Crystal	Functional	Remark	Hole barrier from the first layer into the second [eV]
Ba0.5Sr0.5Zr0.5Hf0.5O3/La0.5Bi0.5InO3 on BiLuO3(001)	an ML model of a dielectric-dependent hybrid + SOC	this method failed a lab check	-1.01
Y0.5Bi0.5Al0.25In0.75O3/SrTiO3 on Sr0.5Pb0.5Zr0.5Sn0.5O3(001)	an ML model of a dielectric-dependent hybrid + SOC	this method failed a lab check	0.31
junction between β-Ga$_2$O$_3$ and β-Al$_{1.5}$In$_{0.5}$O$_3$ on a ($\bar{2}$01) β-Al$_{0.25}$In$_{0.25}$Ga$_{1.5}$O$_3$ substrate	an ML model of a dielectric-dependent hybrid + SOC	this method failed a lab check	0.12
junction between β-Al$_{0.5}$In$_{0.25}$Ga$_{1.25}$O$_3$ and β-Al$_{0.5}$Ga$_{1.5}$O$_3$ on a ($\bar{2}$01) β-Al$_{0.5}$Ga$_{1.5}$O$_3$ substrate	an ML model of a dielectric-dependent hybrid + SOC	this method failed a lab check	0.22
BiYO3/LaScO3 on LaScO3(001)	an ML model of a dielectric-dependent hybrid + SOC	this method failed a lab check	1.03
junction between KNbO$_3$ and Ba$_{0.5}$Ca$_{0.5}$Zr$_{0.25}$Hf$_{0.75}$O$_3$ on a (001) GdScO$_3$ substrate	an ML model of a dielectric-dependent hybrid + SOC	this method failed a lab check	0.38
junction between β-AlGaO$_3$ and β-Al$_{0.5}$In$_{0.25}$Ga$_{1.25}$O$_3$ on a (001) β-In$_{0.25}$Ga$_{1.75}$O$_3$ substrate	an ML model of a dielectric-dependent hybrid + SOC	this method failed a lab check	-0.14
junction between BaSn$_{0.25}$Ti$_{0.75}$O$_3$ and Ba$_{0.5}$Sr$_{0.5}$TiO$_3$ on a (001) PrScO$_3$ substrate	an ML model of a dielectric-dependent hybrid + SOC	this method failed a lab check	-0.33
junction between LaScO$_3$ and LaGa$_{0.75}$In$_{0.25}$O$_3$ on a (001) Ba$_{0.5}$Sr$_{0.5}$TiO$_3$ substrate	an ML model of a dielectric-dependent hybrid + SOC	this method failed a lab check	0.07
junction between BiScO$_3$ and PbTiO$_3$ on a (001) LaScO$_3$ substrate	an ML model of a dielectric-dependent hybrid + SOC	this method failed a lab check	-0.34
junction between SrSnO$_3$ and KTaO$_3$ on a (001) KNbO$_3$ substrate	an ML model of a dielectric-dependent hybrid + SOC	this method failed a lab check	-0.45
junction between β-Al$_{1.25}$Ga$_{0.75}$O$_3$ and β-Al$_{1.25}$In$_{0.5}$Ga$_{0.25}$O$_3$ on a (010) β-Ga$_2$O$_3$ substrate	an ML model of a dielectric-dependent hybrid + SOC	this method failed a lab check	0.09
PbZrO3/CaZrO3 on KTaO3(001)	an ML model of a dielectric-dependent hybrid + SOC	this method failed a lab check	1.21
junction between LaScO$_3$ and PbSn$_{0.5}$Ti$_{0.5}$O$_3$ on a (001) Ca$_{0.5}$Pb$_{0.5}$HfO$_3$ substrate	an ML model of a dielectric-dependent hybrid + SOC	this method failed a lab check	-0.84
junction between PbHfO$_3$ and LaAl$_{0.25}$Y$_{0.75}$O$_3$ on a (001) BaTiO$_3$ substrate	an ML model of a dielectric-dependent hybrid + SOC	this method failed a lab check	0.68
BaZrO3/BaTi0.25Ge0.75O3 on SrHf0.5Ti0.5O3(001)	an ML model of a dielectric-dependent hybrid + SOC	this method failed a lab check	-0.51
β-In0.25Ga1.75O3/β-AlGaO3 on β-Al1.25In0.5Ga0.25O3(−201)	an ML model of a dielectric-dependent hybrid + SOC	this method failed a lab check	0.26
junction between SrZr$_{0.25}$Ti$_{0.75}$O$_3$ and NaSbO$_3$ on a (001) LaAl$_{0.25}$In$_{0.75}$O$_3$ substrate	an ML model of a dielectric-dependent hybrid + SOC	this method failed a lab check	0.55
junction between β-Al$_{0.25}$In$_{0.25}$Ga$_{1.5}$O$_3$ and β-Al$_{1.5}$In$_{0.25}$Ga$_{0.25}$O$_3$ on a (010) β-AlIn$_{0.5}$Ga$_{0.5}$O$_3$ substrate	an ML model of a dielectric-dependent hybrid + SOC	this method failed a lab check	0.22
junction between Ba$_{0.5}$Pb$_{0.5}$SnO$_3$ and BaTiO$_3$ on a (001) BaSnO$_3$ substrate	an ML model of a dielectric-dependent hybrid + SOC	this method failed a lab check	-0.35
junction between La$_{0.5}$Y$_{0.5}$InO$_3$ and LaSc$_{0.25}$Y$_{0.75}$O$_3$ on a (001) LaInO$_3$ substrate	an ML model of a dielectric-dependent hybrid + SOC	this method failed a lab check	0.13
junction between La$_{0.5}$Bi$_{0.5}$LuO$_3$ and KTa$_{0.5}$Sb$_{0.5}$O$_3$ on a (001) La$_{0.5}$Bi$_{0.5}$InO$_3$ substrate	an ML model of a dielectric-dependent hybrid + SOC	this method failed a lab check	1.10
junction between β-Y$_{0.5}$Ga$_{1.5}$O$_3$ and β-AlGaO$_3$ on a (001) β-In$_{0.25}$Ga$_{1.75}$O$_3$ substrate	an ML model of a dielectric-dependent hybrid + SOC	this method failed a lab check	0.07
junction between Sr$_{0.5}$Ca$_{0.5}$ZrO$_3$ and BiAlO$_3$ on a (001) NaTaO$_3$ substrate	an ML model of a dielectric-dependent hybrid + SOC	this method failed a lab check	-1.01